ML estimates for known or invented materials (not calculations)

When Ca2Te2P3O13 (No. 28) is calculated with ML-r²SCAN and HSE06, the electronic permittivity is 3.20. We ran ML-r2SCAN meta-GGA on Ca4SiSb (No. 123) and found that its bulk modulus is 37.5 GPa. We ran ML-r²SCAN+rVV10 with HSE06 band edges on the point defect V_Te in Ga2SiBi3Sb9Te23 (No. 2) (Δμ at the growth limit of lowest defect ΔHf) (remark: further charges may be stable) and found that its formation energy with Fermi level in mid gap is 1.29 eV. We ran ML-r2SCAN meta-GGA on amorphous S0.5Se0.21Sb0.15Si0.14 (remark: a learned potential made the glass) and found that its static dielectric constant is 9.9. We ran ML-r²SCAN+rVV10 with HSE06 band edges on Cmcm CrB(010) on C2/c Ta2O5(100) (remark: this method failed a lab check) and found that its electron barrier is 1.01 eV. When C on P's site in MgCdSi2P4 (I-4) is calculated with ML-r²SCAN with HSE06 band edges (remark: further charges may be stable), the transition level above valence band (+1/0) is 0.10 eV. When a dilute S solute in W (Im-3m) is calculated with ML-r2SCAN meta-GGA, the heat of solution from its element is 2.77 eV. We ran ML-r²SCAN+rVV10 with HSE06 band edges on Im-3m Cr(110) on I-42d CuAlS2(101) (remark: this method failed a lab check) and found that its electron barrier is 1.46 eV. When Ti4GaB6 (No. 187) is calculated with ML-r2SCAN meta-GGA, the shear modulus is 183 GPa. When the point defect Tl_Cu in Tl4Cu4GeTe3S16 (No. 4) is calculated with ML-HSE06 hybrid DFT (remark: further charges may be stable), the transition level above valence band (0/-1) is 1.57 eV. We ran ML-r²SCAN+rVV10 on the Cs2O(10-14) (R-3m)/Hf(0001) (P63/mmc) interface (remark: this method failed a lab check) and found that its work of separation is 1.59 J/m². When Li2Pd3Ag (No. 166) is calculated with ML-r2SCAN meta-GGA, the formation energy is -0.28 eV/atom. We ran ML-r2SCAN meta-GGA on Li5In5Se4S6 (No. 164) and found that its static dielectric constant is 17.8. We ran ML-r²SCAN with HSE06's shift on amorphous Sn40Zn33In27 oxide (remark: a learned potential made the glass; this method failed a lab check) and found that its estimated Tauc gap is 2.10 eV. We ran ML-r²SCAN with HSE06 band edges on GaAs(001) with a Pd2As overlayer (remark: this method failed a lab check) and found that its electron barrier is 0.80 eV. When GaN(0001) with a Lu5Si3 overlayer is calculated with ML-r²SCAN with HSE06 band edges (remark: this method failed a lab check), the electron barrier is 0.51 eV. We ran ML-DFT (PBEsol) on Y3MoB7 (No. 63) and found that its bulk modulus is 176 GPa. When the (010) surface plane of Bi2MgMnO6 (No. 14) (from the bulk band edges) is calculated with ML-HSE06 hybrid DFT, the ionization energy is 6.52 eV. We ran an ML model of a dielectric-dependent hybrid + spin-orbit coupling on a Ca0.5Pb0.5Zr0.5Hf0.5O3/SrHfO3 heterostructure (substrate: LaAl0.5Ga0.5O3(001)) (remark: this method failed a lab check) and found that its electron barrier from the first layer into the second is 0.42 eV. We ran ML-r2SCAN meta-GGA on the (211) surface of Ac3In12TiS16 (Fm-3) and found that its adsorption energy of H by r2SCAN is -0.34 eV. We ran ML-r²SCAN and r²SCAN+rVV10 on SnTe2S6 (No. 12) and found that its static dielectric constant is 56.1. We ran ML-r²SCAN on a learned potential's paths on migration of the Co vacancy in spinel cobalt gallate (ion charge: 2, path: the easiest) and found that its migration barrier is 0.93 eV. We ran ML-r2SCAN meta-GGA on RbK2GdF6 (No. 12) and found that its hole mass is 21.6 m_e. When Sc4GeAsO2 (No. 10) is calculated with ML-r2SCAN meta-GGA, the formation energy is -2.14 eV/atom.